Zn2In5Ag2 in No. 2 was studied in ML-r2SCAN, where its shear modulus G equals 13.6 GPa.

Within ML-r2SCAN, Ti2Zn in No. 139 is found to have a shear modulus G of 54 GPa.

Sr3B6O11Cl2 in No. 4 was studied in ML-r2SCAN, where its shear modulus G equals 47.2 GPa.

Dy8Rh5N12 in No. 12 was studied in ML-r2SCAN, where its shear modulus G equals 93 GPa.

Hf3Si2 in No. 127 was studied in ML-r2SCAN, where its shear modulus G equals 106 GPa.

Within ML-r2SCAN, CrPt5Sb in No. 123 is found to have a shear modulus G of 68 GPa.

Sc4Cr3Ag3Bi2I12O46 in No. 2 was studied in ML-r2SCAN+rVV10, where its shear modulus G equals 30.9 GPa.

In2SnGeTe4 in No. 10 was studied in ML-r2SCAN+rVV10, where its shear modulus G equals 23.3 GPa.